# Estimates from a network trained on simulations for known or invented materials (not first-principles results)

Calculations on Cu₂ZnSnS₄(100) with a Bi(0001) overlayer with ML-r²SCAN+rVV10 (remark: this method failed a lab check) yield a work of separation of 0.42 J m⁻².

Calculations on RbNdS₂(0001) with a LiCl(100) overlayer with ML-r²SCAN+rVV10 (remark: this method failed a lab check) yield a work of separation of 0.12 J m⁻².

With ML-r²SCAN+rVV10, we obtain for LaRh₂(111) with a PtAl(110) overlayer (remark: this method failed a lab check) a work of separation of 3.48 J m⁻².

Calculations on LaS(100) with an YPO₄(110) overlayer with ML-r²SCAN+rVV10 (remark: this method failed a lab check) yield a work of separation of 0.87 J m⁻².

With ML-r²SCAN+rVV10, we obtain for TaBO₄(110) with a Co₂Si(101) overlayer (remark: this method failed a lab check) a work of separation of 1.48 J m⁻².

Calculations on ErAuSn(110) with a MgTe₂O₅(010) overlayer with ML-r²SCAN+rVV10 (remark: this method failed a lab check) yield a work of separation of 1.77 J m⁻².

With ML-r²SCAN+rVV10, we obtain for SiGe(110) with an In(110) overlayer (remark: this method failed a lab check) a work of separation of 1.48 J m⁻².

With ML-r²SCAN+rVV10, we obtain for Lu₂Si₂O₇(110) with a CsF(100) overlayer (remark: this method failed a lab check) a work of separation of 0.83 J m⁻².

Calculations on TlInSe₂(110) with a Nb₂₁S₈(110) overlayer with ML-r²SCAN+rVV10 (remark: this method failed a lab check) yield a work of separation of 1.90 J m⁻².

Calculations on CaGa₄O₇(100) with a Cr₂AlC(0001) overlayer with ML-r²SCAN+rVV10 (remark: this method failed a lab check) yield a work of separation of 2.88 J m⁻².

Calculations on P21/c MoO2(010) on P4/nmm BaZrN2(001) with ML-r²SCAN+rVV10 (remark: this method failed a lab check) yield a work of separation of 0.86 J m⁻².

Calculations on Lu₂Si₂O₇(010) with a NiB(010) overlayer with ML-r²SCAN+rVV10 (remark: this method failed a lab check) yield a work of separation of 1.05 J m⁻².

Calculations on SiGe(110) with a NiAl(110) overlayer with ML-r²SCAN+rVV10 (remark: this method failed a lab check) yield a work of separation of 2.41 J m⁻².

With ML-r²SCAN+rVV10, we obtain for Bi₂TeO₅(100) with a Cu(100) overlayer (remark: this method failed a lab check) a work of separation of 0.77 J m⁻².

With ML-r²SCAN+rVV10, we obtain for MgSc₂S₄(100) with a KCl(110) overlayer (remark: this method failed a lab check) a work of separation of 0.57 J m⁻².

Calculations on tetragonal MoO₂(100) with a MnPt(110) overlayer with ML-r²SCAN+rVV10 (remark: this method failed a lab check) yield a work of separation of 1.84 J m⁻².

With ML-r²SCAN+rVV10, we obtain for I41/amd TiO2(112) on Fd-3m Ge(111) (remark: this method failed a lab check) a work of separation of 0.93 J m⁻².

With ML-r²SCAN+rVV10, we obtain for NaBiO₃(0001) with a Ge₂ON₂(110) overlayer (remark: this method failed a lab check) a work of separation of 0.86 J m⁻².

With ML-r²SCAN+rVV10, we obtain for I41md NbP(101) on F-43m CdTe(110) (remark: this method failed a lab check) a work of separation of 1.30 J m⁻².

Calculations on I4/mmm TiAl3(001) on R-3c AlF3(0001) with ML-r²SCAN+rVV10 (remark: this method failed a lab check) yield a work of separation of 1.20 J m⁻².

Calculations on BeS(110) with a NiWO₄(120) overlayer with ML-r²SCAN+rVV10 (remark: this method failed a lab check) yield a work of separation of 0.71 J m⁻².

With ML-r²SCAN+rVV10, we obtain for SiC(110) [F-43m] with a NbP(101) overlayer (remark: this method failed a lab check) a work of separation of 3.02 J m⁻².

With ML-r²SCAN+rVV10, we obtain for Ba₄As₂O(001) with a Cu₃TaSe₄(110) overlayer (remark: this method failed a lab check) a work of separation of 0.94 J m⁻².

With ML-r²SCAN+rVV10, we obtain for LaBr₃(10-10) with an Al(100) overlayer (remark: this method failed a lab check) a work of separation of 0.17 J m⁻².

With ML-r²SCAN+rVV10, we obtain for Fm-3m PrH2(111) on P4/nmm SnO(001) (remark: this method failed a lab check) a work of separation of 0.61 J m⁻².

Calculations on TmTl(100) with a Nd(0001) overlayer, fit 2 with ML-r²SCAN+rVV10 (remark: this method failed a lab check) yield a work of separation of 2.24 J m⁻².

Calculations on La₂Si₂O₇(011) with an AlB2-type YSi₂(10-11) overlayer with ML-r²SCAN+rVV10 (remark: this method failed a lab check) yield a work of separation of 0.77 J m⁻².

With ML-r²SCAN+rVV10, we obtain for WS₂(0001) with a CrSBr(001) overlayer (remark: this method failed a lab check) a work of separation of 0.24 J m⁻².

With ML-r²SCAN+rVV10, we obtain for Fm-3m ThSe(100) on P6/mmm HfB2(10-11) (remark: this method failed a lab check) a work of separation of 2.12 J m⁻².

With ML-r²SCAN+rVV10, we obtain for F-43m CdTe(110) on F-43m ZnTe(110) (remark: this method failed a lab check) a work of separation of 0.70 J m⁻².

With ML-r²SCAN+rVV10, we obtain for CuAu(001) with a KPrS₂(10-14) overlayer (remark: this method failed a lab check) a work of separation of 1.38 J m⁻².

Calculations on Nb₃Te₄(10-10) with a CdTe(110) overlayer with ML-r²SCAN+rVV10 (remark: this method failed a lab check) yield a work of separation of 0.76 J m⁻².